Rough figures, taken from calculations and perturbed at random

{"compound": "zinc-blende InP", "space_group": "F-43m", "system": "Zn on In's site next to Zn on In's site", "method": "approximate HSE06", "E_bind (Fermi energy at the conduction band edge, energy cost of separating the pair) [eV]": -0.45}
{"compound": "4H-SiC", "space_group": "P63mc, hexagonal", "system": "beryllium at the silicon position adjacent to fluorine at the carbon position", "method": "approximate HSE06", "E_bind (neutral pair from neutral constituents, energy cost of separating the pair) [eV]": 6.08}
{"compound": "CuAu-type InGaAs2", "system": "carbon at the arsenic position adjacent to silicon at the indium position, alloy with ordered site occupancy", "method": "approximate HSE06", "remark": "C_As–Si_In(0) can rearrange into a lower defect", "E_bind ((C(As)-Si(In))⁰ formed from C(As)⁻ + Si(In)⁺, energy cost of separating the pair) [eV]": 0.27}
{"compound": "theta-Al2O3", "system": "hydrogen interstitial adjacent to the hydrogen interstitial", "method": "approximate HSE06", "E_bind ((H(i)-H(i))²⁺ formed from H(i)⁺ + H(i)⁺, energy cost of separating the pair) [eV]": -0.57}
{"compound": "cuprite (Cu2O)", "system": "chlorine at the oxygen position adjacent to zinc at the copper position", "method": "approximate HSE06", "remark": "Cl_O–Zn_Cu(+2) is lower with its parts further apart", "E_bind ((Cl(O)-Zn(Cu))²⁺ formed from Cl(O)⁺ + Zn(Cu)⁺, energy cost of separating the pair) [eV]": -1.58}
{"compound": "GaN", "system": "manganese at the gallium position adjacent to the hydrogen interstitial", "method": "approximate HSE06", "E_bind ((Mn(Ga)-H(i))⁰ formed from Mn(Ga)⁻ + H(i)⁺, energy cost of separating the pair) [eV]": 1.28}
{"compound": "zinc-blende GaSb", "space_group": "F-43m", "system": "Ga on Sb's site next to Zn on Ga's site", "method": "approximate HSE06", "E_bind (Fermi energy at mid-gap, energy cost of separating the pair) [eV]": -0.16}
{"compound": "zinc-blende GaAs", "space_group": "F-43m", "system": "Si on Ga's site next to Sn on Ga's site", "method": "approximate HSE06", "E_bind (Fermi energy at mid-gap, energy cost of separating the pair) [eV]": -0.51}
{"compound": "HfO2", "space_group": "Pca21, orthorhombic", "system": "fluorine at the oxygen position adjacent to an oxygen self-interstitial", "method": "approximate HSE06", "remark": "F_O–O_i(-1) has rearranged away from the named sites", "E_bind ((F(O)-O(i))⁻ formed from F(O)⁺ + O(i)²⁻, energy cost of separating the pair) [eV]": 1.21}
{"compound": "HfZrO4", "space_group": "Pc, monoclinic", "system": "tantalum at the hafnium position adjacent to an oxygen self-interstitial, alloy with ordered site occupancy", "method": "approximate HSE06", "remark": "the host may rearrange around Ta_Hf–O_i(0)", "E_bind (neutral pair from neutral constituents, energy cost of separating the pair) [eV]": 1.86}
{"compound": "monoclinic ZrO2", "space_group": "P21/c", "system": "C on O's site next to Nb on Zr's site", "method": "approximate HSE06", "E_bind ((C(O)-Nb(Zr))²⁻ formed from C(O)²⁻ + Nb(Zr)⁰, energy cost of separating the pair) [eV]": 0.21}
{"compound": "β-Ga2O3", "space_group": "C2/m", "system": "Hf on Ga's site next to Hf on Ga's site", "method": "approximate HSE06", "E_bind (neutral pair from neutral constituents, energy cost of separating the pair) [eV]": -0.13}
{"compound": "Si", "system": "substitutional germanium impurity adjacent to the lithium interstitial", "method": "approximate HSE06", "E_bind (neutral pair from neutral constituents, energy cost of separating the pair) [eV]": -0.1}
{"compound": "Ge", "system": "substitutional aluminum impurity adjacent to a substitutional gallium impurity", "method": "approximate HSE06", "remark": "Al_Ge–Ga_Ge(0) may not be converged", "E_bind (neutral pair from neutral constituents, energy cost of separating the pair) [eV]": -0.22}
{"compound": "ZnO", "system": "aluminum at the zinc position adjacent to chlorine at the oxygen position", "method": "approximate HSE06", "E_bind (neutral pair from neutral constituents, energy cost of separating the pair) [eV]": -1.1}
{"compound": "hafnon (HfSiO4)", "system": "titanium at the hafnium position adjacent to the oxygen vacancy", "method": "approximate HSE06", "E_bind ((Ti(Hf)-V(O))²⁺ formed from Ti(Hf)⁰ + V(O)²⁺, energy cost of separating the pair) [eV]": 0.23}
{"compound": "MgO", "space_group": "Fm-3m", "system": "N on O's site next to Na on Mg's site", "method": "approximate HSE06", "E_bind ((N(O)-Na(Mg))²⁻ formed from N(O)⁻ + Na(Mg)⁻, energy cost of separating the pair) [eV]": -0.88}
{"compound": "InGaZnO4", "space_group": "P2/m", "system": "Sn on In's site next to W on In's site, an ordered alloy", "method": "approximate HSE06", "E_bind (neutral pair from neutral constituents, energy cost of separating the pair) [eV]": -0.68}
{"compound": "AlAs", "system": "beryllium at the aluminum position adjacent to tellurium at the arsenic position", "method": "approximate HSE06", "E_bind ((Be(Al)-Te(As))⁰ formed from Be(Al)⁻ + Te(As)⁺, energy cost of separating the pair) [eV]": 0.63}